| Formula | Space group | Functional | Bulk modulus [GPa] |
|---|---|---|---|
| nickel gallium oxide (Ni₇Ga₂O₁₀) | P2₁/m | ML-r2SCAN+U | 202 |
| intermetallic Ca₃Pt₈Hg | R3m | ML-r2SCAN+rVV10 | 163 |